Estimated by a model fitted to DFT

Task: estimate the ML-estimated HSE06 result for the complex formed by a sodium dopant on an aluminum site and a chlorine dopant on an oxygen site in α-Al2O3 (R-3c, rhombohedral).
Answer: binding energy E_b for Cl_O^+ + Na_Al^2- ⇌ (Cl_O-Na_Al)^- (positive = bound) 1.58 eV

Q: What does ML-estimated HSE06 give for Li on Ga's site next to interstitial K in beta-Ga2O3 (C2/m)?
A: The binding energy E_b for E_F = E_v + E_g/2 (positive = bound) is 1.6 eV.

Task: estimate the ML-HSE06 result for the complex formed by a silicon dopant on a tungsten site and a lutetium dopant on a tungsten site in 2H-WSe2.
Answer: binding energy E_b for Lu_W^+ + Si_W^0 ⇌ (Lu_W-Si_W)^+ (positive = bound) 0.8 eV

Q: What does estimated HSE06 give for the complex formed by a potassium interstitial and a missing phosphorus atom in cubic InP (F-43m, cubic)?
A: The binding energy E_b for E_F = E_v + E_g/2 (positive = bound) is 0.16 eV.

Q: What does ML-predicted HSE06 give for the complex formed by a missing magnesium atom and a zirconium dopant on a magnesium site in MgO (Fm-3m, cubic)?
A: The binding energy E_b for Zr_Mg^2+ + V_Mg^2- ⇌ (Zr_Mg-V_Mg)^0 (positive = bound) is 1.99 eV.

Q: What does surrogate HSE06 give for the complex formed by a nitrogen interstitial and a fluorine interstitial in m-HfO2?
A: The binding energy E_b for F_i^0 + N_i^2+ ⇌ (F_i-N_i)^2+ (positive = bound) is 1.42 eV.

Q: What does surrogate HSE06 give for Te on O's site next to interstitial Na in alpha-quartz SiO2 (P3221)?
A: The binding energy E_b for neutral pair from neutral constituents (positive = bound) is 1.36 eV.

Task: estimate the ML-estimated HSE06 result for the complex formed by a molybdenum dopant on a scandium site and a lutetium dopant on a scandium site in bixbyite Sc2O3.
Answer: binding energy E_b for neutral pair from neutral constituents (positive = bound) 0.08 eV

Q: What does ML-HSE06 give for As on Si's site next to interstitial Co in diamond cubic Si (Fd-3m)?
A: The binding energy E_b for n-type limit, E_F = E_c (positive = bound) is 0.22 eV.

Q: What does surrogate HSE06 give for Ge on Sn's site next to Te on O's site in rutile SnO2 (P42/mnm)?
A: The binding energy E_b for Ge_Sn^0 + Te_O^4+ ⇌ (Ge_Sn-Te_O)^4+ (positive = bound) is 1.17 eV.

Task: estimate the estimated HSE06 result for Ca on Sr's site next to N on O's site in tetragonal SrTiO3 (I4/mcm) (remark: shallow levels aren't counted).
Answer: trap level E_t − E_v (5+/7+) 0.55 eV

Task: estimate the ML-HSE06 result for chromium hopping between interstitial positions in diamond-cubic C (triply positive).
Answer: migration barrier 2.03 eV